Surrogate-model predictions

[ML-predicted r2SCAN+rVV10] hexagonal Zr5Ge3(10-10)/tetragonal Ca4Sb2O(001) interface (remark: this method failed a lab check: work of separation): interfacial work of separation = 1.61 J/m²
[ML-predicted r2SCAN+rVV10] orthorhombic Na2PtO2(011)/monoclinic ScTaO4(010) interface: interfacial work of separation = 1.01 J/m²
[ML-predicted r2SCAN+rVV10] R-3c RhF3(0001) on R-3c AlF3(0001): interfacial work of separation = 0.75 J/m²
[ML-predicted r2SCAN+rVV10] cubic Li(100)/monoclinic Lu2Si2O7(010) interface (remark: this method failed a lab check: work of separation): interfacial work of separation = 1.45 J/m²
[ML-predicted r2SCAN+rVV10] trigonal Hf2N2S(0001)/trigonal SrMg2Sb2(0001) interface: interfacial work of separation = 0.78 J/m²
[ML-predicted r2SCAN+rVV10] P4/mcc NbTe4(100) on P21/m V2O5(001) (remark: this method failed a lab check: work of separation): interfacial work of separation = 0.46 J/m²
[ML-predicted r2SCAN+rVV10] Pm-3m NbIr3(100) on P-3m1 HfSe2(0001) (remark: this method failed a lab check: work of separation): interfacial work of separation = 1.41 J/m²
[ML-predicted r2SCAN+rVV10] tetragonal IrO2(110)/hexagonal Cd(0001) interface: interfacial work of separation = 1.7 J/m²
[ML-predicted r2SCAN+rVV10] RuAl(110) on a HfSi(111) (FeB structure) substrate (remark: this method has passed no lab check, and failed one on pairs that react): interfacial work of separation = 3.67 J/m²
[ML-predicted r2SCAN+rVV10] tetragonal Mo2N(001)/tetragonal InGaAs2(100) [zincblende (110)] interface (remark: this method failed a lab check: work of separation): interfacial work of separation = 1.77 J/m²
[ML-predicted r2SCAN+rVV10] P6222 TaGe2(10-10) on Fm-3m Co(110): interfacial work of separation = 4.15 J/m²
[ML-predicted r2SCAN+rVV10] Pnna SnWO4(010) on R-3 MgPSe3(0001): interfacial work of separation = 0.18 J/m²
[ML-predicted r2SCAN+rVV10] Pb(001) on a ZnF2(110) (rutile structure) substrate (remark: this method failed a lab check: a work of adhesion's change between two substrates): interfacial work of separation = 0.44 J/m²
[ML-predicted r2SCAN+rVV10] cubic ScPd3(110)/cubic NaCl(100) interface (remark: this method failed a lab check: work of separation): interfacial work of separation = 0.83 J/m²
[ML-predicted r2SCAN+rVV10] P-3m1 CaI2(0001) on Fm-3m LiBr(100): interfacial work of separation = 0.17 J/m²
[ML-predicted r2SCAN+rVV10] cubic AgCl(100)/orthorhombic RuAl2(001) interface: interfacial work of separation = 1.19 J/m²